Neural-network predictions for materials that may not exist (not simulated directly).

* Ca8Pd2Sb (space group C2/m): ML-r²SCAN heat of formation -0.51 eV per atom
* monoclinic In12RaBa2Se14S7 (space group C2): ML-r2SCAN+rVV10 heat of formation -1.00 eV per atom
* cubic TiHf2Se (space group Fd-3m): ML-r²SCAN heat of formation -0.54 eV per atom
* tetragonal La4Ge2As (space group I-42d): ML-r²SCAN heat of formation -1.16 eV per atom
* tetragonal Ir4CsGe3 (space group P4/mmm): ML-r²SCAN heat of formation -0.18 eV per atom
* rhombohedral Pt2In4Zn18Y5 (space group R-3m): ML-r²SCAN heat of formation -0.44 eV per atom
* triclinic C12H11NO7 (space group P-1): ML-r2SCAN+rVV10 heat of formation -0.41 eV per atom
* URu2Fe20 (space group Fd-3m): ML-r²SCAN heat of formation 0.03 eV per atom
* Hf2Fe2Ag (space group Immm): ML-r²SCAN heat of formation 0.02 eV per atom
* Os(CO)2(CN)2 (space group P21/c): ML-r²SCAN heat of formation -0.13 eV per atom
* triclinic Y13Gd3O23 (space group P1): ML-r²SCAN heat of formation -3.78 eV per atom
* trigonal Hg2V2C (space group P-3m1): ML-r²SCAN heat of formation -0.25 eV per atom